ML-r2SCAN predicts that LaPdPtZn2 [Imm2] has an elastic constant (C33) of 141 GPa. ML-r2SCAN gives V2AlN [R-3m, no. 166] a states at Fermi level with spin-orbit coupling of 0.530 per eV per atom.